Note: every value here is a machine-learned estimate of the named method's result; none was calculated or measured. Some random noise has been added.

The ML-predicted HSE06 result for the pair binding strength (energy by which the neutral pair lies below its separate neutral constituents) of Si substituting for O in the first coordination shell of the Ge-on-In substitution in bixbyite In2O3 is 2.0 eV.
The ML-predicted HSE06 value of the neutral binding energy (referenced to the two isolated neutral defects, positive if pairing is favoured) for the Hf interstitial in the first coordination shell of one Cr atom in place of a host Zr atom in ZrO2 (P21/c) is 5.9 eV.
The table lists the ML-predicted HSE06 pair binding energy for a single Li interstitial directly beside Ni on the Ti sublattice in rutile TiO2 (remark: all defects neutral) as 3.07 eV.
For the pair binding strength (energy by which the neutral pair lies below its separate neutral constituents) of one Al atom in an interstitial position next to Te at a site normally held by C in C, ML-predicted HSE06 yields 0.1 eV.
Note that the ML-predicted HSE06 pairwise binding energy for one Mg atom in place of a host Sn atom paired with Pd on the Sn sublattice at nearest-neighbour distance in rutile SnO2 (remark: all defects neutral) is about 0.4 eV.
Estimated neutral-state binding energy for substitutional Ca on the Zn site directly beside one Si atom in place of a host In atom in InGaZnO4 (P2/m) (ML-predicted HSE06): 0.6 eV.
